Properties predicted by machine learning for materials that may not exist (not simulated directly):

With ML-hybrid DFT (HSE06), we obtain for an O self-interstitial (O_i) in Na6W3O8(TeO3)4 (C2/c) (remark: further charges may be stable) a (0/1−) thermodynamic transition level above the valence band edge of 2.28 eV.
Calculations on Al35.1Na8.2O56.7 glass with ML-r2SCAN+rVV10 (remark: a learned potential made the glass) yield a formation energy per atom of -3.09 eV atom⁻¹.
With ML-r2SCAN+rVV10, we obtain for CsHgBr3 (C2/c) an effective mass of electrons of 0.38 m_0.
Calculations on AgCd2InSe3S (P1) with ML-hybrid DFT (HSE06) yield an estimated bandgap of 1.38 eV.